Formula, Space group, Case, Method, Remark, Result
a-ZrO2 covered by crystalline NbW, -, -, ML-r²SCAN, a learned potential made the glass, unrelaxed Wad 3.30 J/m2
film of a-Sr0.6Hf0.4O1.4 on GaN, -, -, ML-r2SCAN with hybrid band edges, a learned potential made the glass; this method failed a lab check, electron injection barrier 1.70 eV
amorphous Si48Al40Sr12 oxynitride with 37% N, -, -, ML-HSE06, a learned potential made the glass, estimated band gap (tail states included) 4.26 eV
double perovskite InCs2SbCl6, -, -, ML-r²SCAN, -, G-modulus 8.2 GPa
GaLa3Te6, C2/c, (10-1) slab, ML-r²SCAN, -, E_vac − E_VBM 5.09 eV
Hf2DyN, R-3m, (10-17) surface, an ML model of the study of adsorption in HSE06 (starting from r2SCAN+rVV10's structures), -, Ead of O using HSE06 -3.78 eV
tetragonal MgF2(100)/cubic GaSb(110) interface, -, -, ML-r2SCAN+rVV10 with HSE06 band edges, -, valence band offset ΔEv (positive if lower in the substrate) -6.93 eV
Cs2Rh3S4, Fmmm, -, ML-r2SCAN+rVV10, -, formation energy -0.86 eV/atom
Bi2AsV, R-3m, -, ML-r2SCAN+rVV10, -, G-modulus 21.8 GPa
Ta2NbIn5, I4/mmm, -, ML-r²SCAN, -, estimated band gap Eg 0.00 eV
Zn25.1W7.2Sn4.4Ga3.2O60.2 glass, -, -, ML-r²SCAN, a learned potential made the glass, static dielectric constant 13.9
SrBaKIO6, C2, V_{O}, ML-r2SCAN with HSE06 band edges, further charges may be stable, trap level Et − Ev (0/1−) 3.64 eV
Fe5Cr3, P-4m2, (001) slab, ML-r²SCAN, -, E_surf 2.50 J/m2
TiSc2O5, Cm, -, ML-r²SCAN, -, bulk modulus B 175 GPa
GaAu6Ca2, P-3m1, -, ML-r²SCAN, -, bulk modulus B 92 GPa
Sn2Al4Te14As11P, P-1, "migration of the aluminum interstitial, ion charge: 3, path: the easiest", ML-r2SCAN+rVV10 on a learned potential's paths, -, diffusion energy barrier 0.73 eV
"a-Al2O3 covered by ScV, interfacial oxygen 4.5 nm⁻²", -, -, ML-r²SCAN, a learned potential made the glass; this method failed a lab check, EWF 3.26 eV
InAl8, P-3m1, -, ML-r²SCAN, -, G-modulus 28.8 GPa
InGaSe3, C2/m, (10-1) surface, ML-RPBE, -, Ead of N using RPBE 2.18 eV
amorphous Er1O1.09N0.27 on GaN, -, -, ML-r2SCAN with hybrid band edges, a learned potential made the glass; this method failed a lab check; 4f levels left out, electron injection barrier 1.03 eV
two-layer Ta2S slab, -, -, ML-r2SCAN+rVV10, this method failed a lab check, interlayer separation energy 0.622 J/m2
PbSnO3–AgNbO3 heterointerface grown on PrScO3(001), -, -, an ML model of a dielectric-dependent hybrid + SOC, this method failed a lab check, conduction band offset ΔEc (positive if lower in the first layer) -0.61 eV
GaInTe2Cl2O6, P2_1/c, -, ML-r2SCAN+U, -, formation energy -1.49 eV/atom
Si2MoO7, Imma, -, ML-r2SCAN+rVV10, -, formation energy -2.55 eV/atom
Pd2Li4C3, P-3m1, -, ML-LDA, -, formation energy -0.15 eV/atom
PbCd3Ba2O6, Pm, -, ML-HSE06, -, estimated band gap Eg 2.33 eV
single-layer GeSe/ZrSiSe, -, -, ML-r2SCAN+rVV10 with HSE06 band edges, this method failed a lab check, Ec − EF at the interface 1.54 eV
Ti, Fm-3m, dilute Rh solute, ML-r²SCAN, -, heat of solution ΔH_sol from the pure element -1.47 eV
GaAsSe glass (atomic ratio Ga:As:Se = 10:27:63), -, -, ML-r²SCAN, a learned potential made the glass, static dielectric constant 12.0
β-Al1.25In0.5Ga0.25O3/β-Al1.25In0.25Ga0.5O3 on β-Al1.25In0.5Ga0.25O3(−201), -, -, an ML model of a dielectric-dependent hybrid + SOC, this method failed a lab check, valence band offset ΔEv (positive if lower in the second layer) 0.22 eV
monolayer InSe on Cu3Au(111), -, -, ML-r2SCAN+rVV10, -, work per unit area to rigidly separate the interface 0.65 J/m2
Co impurity in Ti at T = 900 K, -, -, ML-r²SCAN, -, GB segregation free energy -0.65 eV